ML-r2SCAN meta-GGA predicts that melt-quenched amorphous Ba–Zn–O (33.5 at.% Ba, 16.5 at.% Zn and 50 at.% O) (remark: a learned potential made the glass) has a static dielectric constant of 16.5.

ML-r2SCAN meta-GGA predicts that amorphous Te46W44Nb10 (remark: a learned potential made the glass) has a static dielectric constant of 19.6.